# A fitted model's guesses for possibly hypothetical materials (not calculations)

formula; symmetry; case; functional; remark; result
In; I4/mmm; dilute Mn solute; ML-DFT (r2SCAN); -; heat of solution from its element 0.4 eV
Sc6Si10O29; P-1; (010) surface; ML-DFT (r2SCAN); -; surface energy 1.0 J/m2
CdCu₂GeSe₂Te₂; C2; substitutional Al impurity at the Ge site (AlGe); ML-r2SCAN+rVV10 with HSE06 band edges; further charges may be stable; transition level above valence band (0/-1) 0.0 eV
Pm-3m PrMg(100) on C2/c Y2SiO5(10-1); -; -; ML-r2SCAN+rVV10; this method failed a lab check; work of separation 1.3 J/m²
AuC₂GaTa₄; P6̄m2; -; ML-DFT-PBEsol; -; shear modulus 108 GPa
Hf4Sc6BiTeP3C3; C2/m; (10-1) surface; ML-DFT (r2SCAN); -; work function 3.6 eV
Ca₂O₆SrW; C2/m; Cu in an interstitial position (Cuᵢ); ML-r2SCAN with HSE06 band edges; further charges may be stable; transition level above valence band (+1/0) 3.8 eV
amorphous Al52Ta42La6 oxynitride with 26% N; -; -; an ML model of a learned potential; -; density 5.8 g/cm³